README: all listed values are machine-learned estimates of what the stated method would give and should not be cited as calculations or measurements. Some random noise has been added.

This section concerns vanadium on Si's site next to interstitial Ti in diamond cubic Si (Fd-3m), whose binding energy for neutral pair from neutral constituents (> 0 is attractive) in ML-predicted hybrid DFT (HSE06) is 2.0 eV.
The ML-predicted hybrid DFT (HSE06) prediction for the pairing energy (isolated neutral defects minus neutral pair, positive if bound) of an added tantalum atom on top of the layer adjacent to an added zirconium atom on top of the layer in 1L-MoTe2 is about 2.4 eV.
What does ML-predicted DFT (r2SCAN) give for the interface segregation energy (referenced to the dopant inside the semiconductor, negative if the best interface site attracts it) of gallium on a host lattice site at the boundary between SiGe(001) and a film of Mo2C (remark: an idealized interface)? -0.8 eV.
The ML-predicted DFT (r2SCAN) result for the interface segregation energy of the Sc5Si3/Ge(001) interface with one sulfur atom in an interstitial position (remark: an idealized interface) is -4.6 eV.
When Li on Sn's site next to interstitial Pd in rutile SnO2 (P42/mnm) is treated with ML-predicted hybrid DFT (HSE06), the complex binding energy (neutral defects, > 0 is attractive) is 6.9 eV.
The table lists the ML-predicted r2SCAN+rVV10 relaxed work of separation (impurity left on the energetically preferred surface) for La2O3(0001) coated with Nb(110), with phosphorus at 0.42 monolayer coverage at the boundary (remark: this method failed a lab check: a work of adhesion's change between two substrates) as 1.44 J/m2.
For reference, the ML-predicted hybrid DFT (HSE06) binding energy (positive if they attract) (between neutral defects) for the Al_i-C_N associate in β-N4Si3 is 4.8 eV.
Turning to VC(001) coated with RuAl(110), with an amount of hydrogen equivalent to 0.92 ML at the boundary (remark: not checked against measurements), the ML-predicted DFT (r2SCAN) work of separation amounts to 0.3 J/m2.
In ML-predicted DFT (r2SCAN), the relaxed separation work (lower of the values for leaving the impurity on the film or on the substrate) associated with the Sn(100)/Mo2B(101) interface with aluminum at an areal density of 2.5 nm^-2 (remark: not checked against measurements) is about 2.0 J/m2.
The ML-predicted hybrid DFT (HSE06) number for the complex binding energy (neutral defects, isolated defects minus complex) of Cu on Ge's site next to W on Si's site in zinc-blende SiGe (F-43m, an ordered alloy) is 1.1 eV.
ML-predicted hybrid DFT (HSE06) puts the association energy for neutral pair from neutral constituents (positive means attraction) for Cr substituting for Si complexed with Zn substituting for Si (Cr(Si)–Zn(Si)) in zinc-blende Si₀.₅Ge₀.₅ (F4̄3m, an ordered alloy) at 0.3 eV.
Result for Cl on N's site next to interstitial Zr in h-BN (P63/mmc), ML-predicted hybrid DFT (HSE06) level, E<sub>bind</sub> (neutral pair from neutral constituents, > 0 is attractive): 2.2 eV.
The best-site segregation energy (interface minus semiconductor interior) obtained with ML-predicted DFT (r2SCAN) for interstitial iron at the interface between Eu and Si(001) (remark: an idealized interface) is -4.6 eV.
Within the ML-predicted hybrid DFT (HSE06) approximation, the cluster binding energy (isolated neutral vacancy and dopants minus the neutral cluster) for a cluster of two Mg and one Te substituted next to a vacancy in diamond cubic elemental silicon takes the value 6.7 eV.
For a single hafnium interstitial at the interface of ScNiSi on Si(001) (remark: an idealized interface), ML-predicted DFT (r2SCAN) gives the interface segregation energy (lowest-energy interface site minus semiconductor bulk site) as -1.89 eV.
If ML-predicted DFT (r2SCAN) is used for the sulfur interstitial at the amorphous Al2Mg2O5/Si(001) interface (remark: an idealized interface; a learned potential made the glass), the resulting segregation energy (best interface site versus semiconductor bulk, negative values favour pile-up) is -1.57 eV.
